Pm-3m ScPt(110) deposited on F-43m InSb(110) by ML-r²SCAN+rVV10 with HSE06 band edges (remark: this method failed a lab check) => electron injection barrier -0.27 eV
P63/mmc Pr(0001) on Imma Zn2SnO4(100) [spinel (110)] by ML-r²SCAN+rVV10 with HSE06 band edges (remark: this method failed a lab check; 4f levels left out) => electron injection barrier -0.29 eV
Fm-3m Au(111) on R-3m Sr2NBr(0001) by ML-r²SCAN+rVV10 with HSE06 band edges (remark: this method failed a lab check) => electron injection barrier 1.65 eV
Fm-3m NiSi2(110) deposited on F-43m AlAs(110) by ML-r²SCAN+rVV10 with HSE06 band edges (remark: this method failed a lab check) => electron injection barrier 0.72 eV
P6_3/mmc AuSn(0001) deposited on P2_1/c LaVO4(010) by ML-r²SCAN+rVV10 with HSE06 band edges (remark: this method failed a lab check) => electron injection barrier 0.87 eV
P6/mmm LaZn5(10-10) deposited on Fm-3m ScN(100) by ML-r²SCAN+rVV10 with HSE06 band edges (remark: this method failed a lab check) => electron injection barrier -0.03 eV
Im-3m Fe(110) deposited on P6_3mc InN(11-20), lattice match 4 by ML-r²SCAN+rVV10 with HSE06 band edges (remark: this method failed a lab check) => electron injection barrier -0.78 eV
I4/mmm In(101) deposited on P2_1 HfZrO4(001) [ferroelectric hafnia (100)] by ML-r²SCAN+rVV10 with HSE06 band edges (remark: this method failed a lab check) => electron injection barrier 1.22 eV